# Estimates from a network trained on simulations for possibly hypothetical materials

ML-DFT-r2SCAN run on Ti₄SiC₃ MAX phase, neutral C vacancy, C-rich finished: formation enthalpy = 1.78 eV